Surrogate-model predictions

estimated r2SCAN+rVV10 run on magnesium aluminate (110) (Fd-3m) with a TiIr₃(110) (Pm-3m) overlayer (remark: this method failed a lab check: work of separation) finished: work of separation per unit area = 2.15 J m⁻²
estimated r2SCAN+rVV10 run on calcium magnesium nitride (0001) (P-3m1) with a Ca₂Pt₃O₈(0001) (R-3m) overlayer finished: work of separation per unit area = 1.4 J m⁻²
estimated r2SCAN+rVV10 run on copper indium sulfide (101) (I-42d) with a lutetium monosulfide (100) (Fm-3m) overlayer (remark: this method failed a lab check: work of separation) finished: work of separation per unit area = 1.63 J m⁻²
estimated r2SCAN+rVV10 run on gallium antimonide (111)B (F-43m) with a lithium phosphide (10-10) (P6₃/mmc) overlayer finished: work of separation per unit area = 0.98 J m⁻²
estimated r2SCAN+rVV10 run on Cu₃Al(100) (Pmmn) with a tantalum digermanide (0001) (P6₂22) overlayer finished: work of separation per unit area = 2.89 J m⁻²
estimated r2SCAN+rVV10 run on P-6m2 WC(10-11) on Ibam Ba2ZnSb2(010) (remark: this method failed a lab check: work of separation) finished: work of separation per unit area = 1.35 J m⁻²
estimated r2SCAN+rVV10 run on tin dioxide (110) (P4₂/mnm) with a PdGa(110) (P2₁3) overlayer (remark: this method failed a lab check: work of separation) finished: work of separation per unit area = 1.58 J m⁻²
estimated r2SCAN+rVV10 run on P41212 Ti5Si4(001) on Im-3m Ta(100) finished: work of separation per unit area = 4.33 J m⁻²